Surrogate-model predictions for materials that may not exist

MnGaAs (101) (Pnma, no. 62) by ML-DFT-r2SCAN -> energy of hydrogen adsorption with the regularized-restored SCAN (r²SCAN) functional -0.1 eV
IrPt3 (R3), (0001) surface by an ML model of the study of adsorption in HSE06+D4 (starting from r2SCAN's structures) -> ΔE_ads of H (HSE06-D4) -0.7 eV
YTaCu2 (10-10) (P6_3/mmc, no. 194) by ML-DFT-r2SCAN -> energy of oxygen adsorption with the regularized-restored SCAN (r²SCAN) functional -3.3 eV
CoTh2N3 (Pmm2), (001) surface by ML-RPBE -> DFT-RPBE adsorption energy E_ads of H -0.3 eV
CdSiO3 (R-3m), (0001) surface by an ML model of the study of adsorption in HSE06+D4 (starting from r2SCAN's structures) -> ΔE_ads of F (HSE06-D4) 1.8 eV
MgZr4N5 (001) (I4/m, no. 87) by ML-RPBE -> DFT-RPBE adsorption energy E_ads of N 0.9 eV
Fe2B (211) (I4/mcm, no. 140) by an ML model of the study of adsorption in HSE06+D4 (starting from r2SCAN's structures) -> ΔE_ads of Cl (HSE06-D4) -1.7 eV
Sb3CoSi4 (101) (P4/mmm, no. 123) by ML-RPBE -> RPBE adsorption energy of OOH 3.2 eV
FeCo3Al2 (001) (P4/mmm, no. 123) by ML-RPBE -> DFT-RPBE adsorption energy E_ads of H -0.5 eV
Er2FB (0001) (P6_3/mmc, no. 194) by ML-DFT-r2SCAN -> energy of hydrogen adsorption with the regularized-restored SCAN (r²SCAN) functional -1.1 eV
YMg2Cu4 (110) (I4/mmm, no. 139) by ML-RPBE -> DFT-RPBE adsorption energy E_ads of C 2.4 eV
Cr5Zr2 (100) (C2/c, no. 15) by ML-DFT-r2SCAN -> energy of oxygen adsorption with the regularized-restored SCAN (r²SCAN) functional -3.0 eV